# Properties predicted by machine learning

Q: What does ML-r2SCAN give for RbZr3O7 (Pmmn)?
A: The energy of cohesion is 6.61 eV per atom.

Q: What does ML-r2SCAN+rVV10 give for KNpNa2F8 (C2/m)?
A: The mass density is 4.27 g/cm³.